Machine-learning estimates, not calculations

Q: What does ML-predicted r2SCAN+rVV10 give for tetragonal ZrH2 (101) deposited on rock-salt PaAs (100)?
A: The ideal work of separation (W_sep) is 1.66 J m⁻².